Estimates, from a fitted model

# ML-estimated electronic dielectric constant; ML-estimated volume per atom V₀ [Å³/atom]; ML-estimated formation enthalpy [eV/atom]; ML-estimated bulk modulus K [GPa]
LaTlSiSe4: 7.0 28 -1.2 29
Ge2Sb2S4Se: 11.3 24 -0.33 32
Ga2Ag2GeS6: 5.7 22 -0.62 45
EuCd2N2: 10.4 16.1 -0.42 100
In2O2PbN2: 6.7 14.4 -0.63 120
In1.9Sn0.1O3: 4.07 12.8 -1.9 170
V6Ca10O25: 3.57 13.4 -3.0 76
MnLaPS: 9.2 22 -1.6 64
ErNb0.9Ta0.1O4 (space group #13): 4.57 12.1 -3.5 170
Bi2Al2PbO7: 4.33 15.7 -2.1 68
KBaF3: 2.02 20 -3.7 40
La1.7Ca0.3NiO4: 4.78 13.0 -3.0 140
MoAlAsO6: 3.93 13.4 -2.2 43
BiIn2S4: 7.9 24 -0.59 32
FeNdSe3 (space group #62): 12.4 22 -1.3 68
ScBr3: 3.78 30 -2.0 15
Rh6Ni2Re4Co3O28: 7.5 10.6 -1.4 190
WNi4La4Ca3O16: 4.53 12.5 -2.8 140
TlPS2: 6.7 25 -0.33 18
SiP2S6: 4.84 24 -0.48 14
NaSiNbO5: 3.60 12.2 -2.9 90
AsCl5 (space group Pbcm): 3.40 29 -0.59 7.8
I2O7: 3.90 14.4 -0.14 28
Fe3Nb2MnO9: 5.1 11.2 -2.2 150